Zr<sub>2</sub>Ni(101) [I4/mcm] deposited on Al<sub>4</sub>C<sub>3</sub>(0001) [R-3m] by ML-r²SCAN+rVV10 with HSE06 band edges (remark: this method failed a lab check) → n-type Schottky barrier height 0.64 eV
PdSi(011) [Pnma] deposited on CaTe(100) [Fm-3m] by ML-r²SCAN+rVV10 with HSE06 band edges (remark: this method failed a lab check) → n-type Schottky barrier height 0.86 eV
Pd4Al (I4/mmm), (103) surface by ML-BEEF-vdW, on RPBE's structures → E<sub>ads</sub>(S) from BEEF-vdW -1.46 eV
Sn<sub>2</sub>Pt<sub>2</sub>Ce (#129) by ML-r2SCAN → heat of formation -0.91 eV/atom
Ni<sub>3</sub>Ge(110) [Pm-3m] deposited on AlGaN<sub>2</sub>(010) [Pmc2<sub>1</sub>] [wurtzite (10-10)], fit 2 by ML-r²SCAN+rVV10 with HSE06 band edges (remark: this method failed a lab check) → n-type Schottky barrier height 2.23 eV
LuSeO<sub>3</sub>F (#11), N at the O position by ML-r²SCAN with HSE06 band edges (remark: further charges may be stable) → E(1+/0) - E<sub>VBM</sub> 1.74 eV
ScIr2 on Ge(001) by ML-r2SCAN → interfacial energy per unit area (γ<sub>int</sub>) 0.31 J/m²
CaTi<sub>0.25</sub>Zr<sub>0.75</sub>O<sub>3</sub>–Na<sub>0.5</sub>K<sub>0.5</sub>NbO<sub>3</sub> heterointerface on a (001) CaHfO<sub>3</sub> substrate by an ML model of a dielectric-dependent hybrid + spin-orbit coupling (remark: this method failed a lab check) → valence band discontinuity ΔE<sub>v</sub> (positive if higher in CaZr<sub>0.75</sub>Ti<sub>0.25</sub>O<sub>3</sub>) -0.46 eV
Pt<sub>4</sub>Pd<sub>7</sub>MoBi<sub>2</sub> (#12) by ML-r2SCAN → estimated energy gap 0.00 eV
MgVRhIr (P4mm) by ML-r2SCAN → shear modulus 87 GPa
Cs<sub>2</sub>SbNbS<sub>6</sub> (#146) by ML-r2SCAN → α<sub>V</sub>/3 at 300 K 23.7 ×10⁻⁶ K⁻¹
Hf<sub>2</sub>PS (#166) by ML-r²SCAN+rVV10 → estimated energy gap 0.00 eV